Neural-network predictions for possibly hypothetical materials

ML-HSE06 + spin-orbit coupling run on InxGa1−xAs (x = 0.875)/InSb interface on InAs0.625P0.375(001) (remark: this method failed a lab check) finished: conduction band offset ΔE_c (positive if lower in In0.875Ga0.125As) = 0.71 eV
ML-DFT-r2SCAN run on amorphous SiO2/HfO2 with an oxide layer of 75% Pm and 25% Nb (remark: a learned potential made the glass; this method failed a lab check; the HfO2 is largely crystalline) finished: threshold voltage shift = -0.404 V
ML-RPBE run on V4Si2C(001) surface in No. 55 finished: adsorption energy of atomic oxygen at the GGA-RPBE level = -1.82 eV
ML-DFT-r2SCAN run on Ga4Sn(211) surface in No. 229 finished: electron work function = 4.20 eV
ML-DFT-r2SCAN run on Al impurity in Mo at T = 750 K finished: grain-boundary segregation free energy ΔG_seg = -0.23 eV
ML-DFT-r2SCAN run on PtHf in No. 63, Hf_Pt + Pt_Hf antisite pair, charge: 0 finished: close anti-site pair energy = 4.14 eV
ML-r2SCAN with HSE06 band edges run on CaCd3S4 in No. 215, In-on-Cd substitution (In_Cd), Δμ at the growth limit of lowest defect ΔH_f (remark: further charges may be stable) finished: energy of defect formation with the Fermi level at the gap centre = -0.48 eV
ML-DFT-r2SCAN run on Ba2Ru3 in Cmcm, (010) surface finished: ΔE_ads(OH) at the r²SCAN level = -1.84 eV